Cu$_{5}$Co$_{4}$ [I4/m] by ML-DFT-r2SCAN => plasma frequency 5.98 eV
Al$_{2}$Sc$_{7}$Dy$_{14}$S$_{38}$ [P1], (100) slab, from the bulk band edges by ML-DFT-r2SCAN (remark: 4f levels left out) => ionization energy 5.53 eV
AgCsF$_{2}$ [C2/c] by ML-DFT-r2SCAN => static dielectric constant 7.1
Pd(111)/Ta-ended Ta$_{2}$B(001) interface by ML-r2SCAN+rVV10 (remark: this method failed a lab check) => work of separation 5.52 J/m²
Hf$_{2}$Y$_{2}$O$_{5}$Se$_{2}$ [I4/mmm], F replacing Se (FSe) by ML-r2SCAN with HSE06 band edges (remark: further charges may be stable) => transition level above valence band (+1/0) 2.99 eV
LaSr$_{2}$O$_{3}$ [R$\bar{3}$m], (11$\bar{2}$6) slab by ML-DFT-r2SCAN => work function 2.82 eV
Ba3(PO4)2 [R-3m], Rb on Ba's site by ML-r2SCAN with HSE06 band edges (remark: further charges may be stable) => transition level above valence band (0/-1) 1.29 eV
In$_{2}$TlNaBr$_{4}$ [P2/m] by ML-r2SCAN+rVV10 => electron effective mass 0.33 electron masses
Os(0001)/Pd$_{2}$Si(0001) interface by ML-r2SCAN+rVV10 (remark: this method failed a lab check) => work of separation 3.67 J/m²
TaPt$_{2}$–Si(001) interface by ML-DFT-r2SCAN => interface energy 0.23 J/m²
film of Pbam Ru$_{5}$Si$_{3}$(110) on Cmcm La$_{3}$TaO$_{7}$(001) by ML-r2SCAN+rVV10 with HSE06 band edges (remark: this method failed a lab check) => electron barrier 1.91 eV
TcWTa$_{2}$ [Fm$\bar{3}$m], (211) slab by ML-DFT-r2SCAN => surface energy 3.48 J/m²
Pm-3m YZn(110) on Fm-3m NaF(100) by ML-r2SCAN+rVV10 (remark: this method failed a lab check) => work of separation 0.51 J/m²
Sc$_{4}$Mg$_{3}$Ca$_{3}$S$_{12}$ [Pmmm], antisite Mg on the Ca sublattice (MgCa) by ML-DFT-HSE06 (remark: further charges may be stable) => transition level above valence band (0/-1) 2.79 eV
C8H7N3O4 [I-4] by ML-DFT-r2SCAN => formation energy -0.16 eV per atom
CoAcH$_{6}$ [R$\bar{3}$m] by ML-DFT-r2SCAN => hole mass 8.8 m_e